Estimated by a model fitted to DFT

According to ML-predicted r2SCAN, interstitial Ti atoms, q = +2 in 3C-SiC has a diffusion barrier of 2.47 eV. According to surrogate HSE06, interstitial Cl atoms carrying total charge +1 in Y2O3 (bixbyite) has a diffusion barrier of 1.77 eV. According to ML-estimated r2SCAN, In(i) with charge +1 in Cu2O (cuprite) has a migration barrier of 0.32 eV. At the estimated r2SCAN level, La migration by the vacancy mechanism in CdTe in F-43m (zinc-blende, on Cd's site, paired with a vacancy of Cd, charge -1) shows a rate-limiting migration barrier of 1.43 eV. According to ML-estimated r2SCAN, Ti on the B site paired with a B vacancy in the +1 charge state in BAs in F-43m (zinc-blende) has a migration barrier of 3.72 eV. At the estimated r2SCAN level, Zn_i(0) in AlAs in F-43m (zinc-blende) shows a migration enthalpy of 0.83 eV. At the ML-r2SCAN level, the interstitial Mo atom with charge +1 in ZnSe in F-43m (zinc-blende) shows a migration barrier of 0.85 eV. At the estimated HSE06 level, the -2 state of P-site N with an adjacent P vacancy in GaP (zinc-blende) shows a long-range migration barrier of 2.75 eV. At the estimated r2SCAN level, Ge substituting Zn and migrating via a Zn vacancy with charge 0 in ZnS in F-43m (zinc-blende) shows an energy barrier for diffusion (excluding formation) of 1.8 eV. According to surrogate r2SCAN, Cd(i)(0) in HfSiO4 (zircon-type) has a migration barrier of 0.25 eV. At the ML-estimated r2SCAN level, K substituting C and migrating via a C vacancy in TiC (rock-salt) shows a migration barrier of 4.66 eV. At the surrogate r2SCAN level, Ti_i in the 0 charge state in zinc-blende GaSb shows an activation energy for migration of 1.04 eV. At the ML-estimated HSE06 level, interstitial antimony diffusion in TiO2 in I41/amd (anatase, charge -1) shows a diffusion barrier of 1.02 eV. At the ML-estimated HSE06 level, substitutional Zr on the Si sublattice diffusing with a Si vacancy in charge state -2 in Si (diamond-cubic) shows an activation energy for migration of 2.23 eV. According to ML-HSE06, interstitial Ta carrying total charge +3 in YOF in R-3m (rhombohedral) has an energy barrier for diffusion (excluding formation) of 2.12 eV. According to surrogate r2SCAN, Se migration by the interstitial mechanism in InGaAs2 in P-4m2 (ordered zinc-blende, charge +2) has a long-range migration barrier of 1.01 eV. According to surrogate r2SCAN, interstitial Au atoms, q = +1 in InP in F-43m (zinc-blende) has a long-range migration barrier of 0.7 eV. At the ML-predicted r2SCAN level, Mo interstitial, q = +6 in β-Ga2O3 shows a kinetic barrier to long-range diffusion of 1.96 eV. According to surrogate r2SCAN, H migration by the vacancy mechanism in TaC in Fm-3m (rock-salt, on Ta's site, paired with a vacancy of Ta) has a migration barrier of 3.77 eV. According to ML-r2SCAN, mobile interstitial Cu with charge -1 in C (diamond-cubic) has a migration barrier of 1.5 eV. At the ML-estimated HSE06 level, vacancy-mediated Cu_Al (V_Al partner), q = -4 in α-Al2O3 shows an energy barrier for diffusion (excluding formation) of 2.23 eV. At the ML-r2SCAN level, interstitial Ge diffusion in CaF2 in Fm-3m (fluorite-type, charge 0) shows a kinetic barrier to long-range diffusion of 0.85 eV. According to estimated r2SCAN, the -6 state of vacancy-mediated Ca_Zr (V_Zr partner) in ZrO2 (tetragonal) has a long-range migration barrier of 3.03 eV. According to ML-estimated HSE06, mobile interstitial Ru in charge state +2 in HfO2 (monoclinic) has a migration enthalpy of 3.86 eV. According to estimated r2SCAN, interstitial Fe with charge +1 in ZnO (wurtzite) has a migration barrier of 0.49 eV. At the ML-r2SCAN level, mobile interstitial C in charge state +2 in MgO in Fm-3m (rock-salt) shows an energy barrier for diffusion (excluding formation) of 2.27 eV. According to ML-predicted r2SCAN, P migration by the interstitial mechanism in SiGe in F-43m (ordered zinc-blende, charge +3) has a rate-limiting migration barrier of 1.18 eV. At the ML-r2SCAN level, mobile interstitial Br with charge +1 in YF3 in Pnma (orthorhombic) shows a migration barrier of 0.98 eV. At the ML-HSE06 level, Hf migration by the interstitial mechanism in Ge in Fd-3m (diamond-cubic, charge +1) shows an activation energy for migration of 1.93 eV. At the surrogate r2SCAN level, B interstitial [+1] in SiO2 in P3221 (α-quartz) shows a rate-limiting migration barrier of 1.69 eV. At the ML-HSE06 level, interstitial C atoms in charge state 0 in In2O3 in Ia-3 (bixbyite) shows an energy barrier for diffusion (excluding formation) of 2.28 eV. At the estimated r2SCAN level, sulfur hopping via vacancies in Mo in Im-3m (bcc, on Mo's site, paired with a vacancy of Mo) shows an activation energy for migration of 1.42 eV.